Surrogate-model predictions

formula	space group	case	method	binding energy (positive if they attract) (between neutral defects) [eV]
monoclinic HfO2	P21/c	C on O's site next to interstitial Na	estimated hybrid DFT (HSE06)	3.25